CaIr2Si2 [I4/mmm], (105) surface | ML-RPBE | E_ads(O) from RPBE -1.10 eV